Output of a DFT surrogate (not first-principles results).

With ML-QSGW, we obtain for As4Se3S3 (space group No. 26) a predicted band gap of 1.55 eV.

With ML-HSE06 hybrid DFT, we obtain for Ca6Mg2NbInN8 (space group P3m1) a predicted band gap of 2.22 eV.

With ML-HSE06 hybrid DFT, we obtain for Li8NpO6 (space group No. 121) a predicted band gap of 3.71 eV.

Calculations on C2H5NS (space group No. 14) with ML-DD-r2SCANH with spin-orbit coupling yield a predicted band gap of 5.88 eV.

With ML-HSE06 hybrid DFT, we obtain for Ba10(O2)(PO4)6 (space group No. 174) a predicted band gap of 3.56 eV.

Calculations on Ga2NaMoF6 (space group No. 5) with ML-GW (G₀W₀@r2SCAN) yield a predicted band gap of 4.76 eV.

With ML-HSE06 hybrid DFT, we obtain for LiYS2 (space group No. 12) a predicted band gap of 2.88 eV.

Calculations on La2GaSbTe4 (space group No. 2) with ML-HSE06 hybrid DFT yield a predicted band gap of 0.77 eV.

With ML-HSE06 hybrid DFT, we obtain for La2CoAlO6 (space group No. 8) a predicted band gap of 3.09 eV.

Calculations on Na2Ca3Cl8 (space group R-3m) with ML-HSE06 hybrid DFT yield a predicted band gap of 6.79 eV.

Calculations on In11RhMo12O48 (space group Cmmm) with ML-HSE06 hybrid DFT yield a predicted band gap of 1.77 eV.

Calculations on KInF4 (space group No. 63) with ML-HSE06 hybrid DFT yield a predicted band gap of 6.48 eV.

With ML-HSE06 hybrid DFT, we obtain for ScHf2Sb (space group P42/mmc) a predicted band gap of 0.00 eV.

Calculations on Sr2BeMg3P4 (space group P-3m1) with ML-evGW0 yield a predicted band gap of 2.27 eV.

Calculations on RbHf2Zr2N5 (space group No. 166) with ML-HSE06 hybrid DFT yield a predicted band gap of 0.00 eV.

With ML-HSE06 hybrid DFT, we obtain for PbBi2O4 (space group Cmcm) a predicted band gap of 1.86 eV.

Calculations on Na6BaMn2O6 (space group No. 1) with ML-DD-r2SCANH with spin-orbit coupling yield a predicted band gap of 3.30 eV.

Calculations on BeGaSiN3 (space group No. 21) with ML-HSE06 hybrid DFT yield a predicted band gap of 5.18 eV.

Calculations on SrHg3Ti4O12 (space group Im-3) with ML-HSE06 hybrid DFT yield a predicted band gap of 3.02 eV.

With ML-HSE06 hybrid DFT, we obtain for Na2SmP2S7 (space group No. 15) (remark: 4f levels left out) a predicted band gap of 3.44 eV.

With ML-HSE06 hybrid DFT, we obtain for SrVAsO6 (space group No. 149) a predicted band gap of 3.04 eV.

With ML-HSE06 hybrid DFT, we obtain for BiAs (space group No. 186) a predicted band gap of 0.00 eV.

Calculations on K2ZrO3 (space group Pnma) with ML-DD-RSH-CAM with spin-orbit coupling yield a predicted band gap of 7.42 eV.

Calculations on Ti3Ru3AsP2 (space group Pnma) with ML-HSE06 hybrid DFT yield a predicted band gap of 0.00 eV.

With ML-evGW0, we obtain for MgSi2Se5 (space group No. 86) a predicted band gap of 3.98 eV.

Calculations on Sn3GeW4O16 (space group No. 146) with ML-HSE06 hybrid DFT yield a predicted band gap of 4.16 eV.

With ML-HSE06 hybrid DFT, we obtain for AlAsSe (space group No. 62) a predicted band gap of 1.79 eV.

Calculations on Sc7Ti5O20 (space group No. 26) with ML-HSE06 hybrid DFT yield a predicted band gap of 1.22 eV.

With ML-HSE06 hybrid DFT, we obtain for RhGeSbO6 (space group No. 148) a predicted band gap of 2.91 eV.

Calculations on ScTaF8 (space group No. 2) with an ML model of an optimally tuned hybrid yield a predicted band gap of 10.66 eV.

With ML-HSE06 hybrid DFT, we obtain for C4H10VO5P (space group No. 2) a predicted band gap of 4.07 eV.

With ML-HSE06 hybrid DFT, we obtain for Rb3Ga4Po2 (space group No. 90) a predicted band gap of 0.14 eV.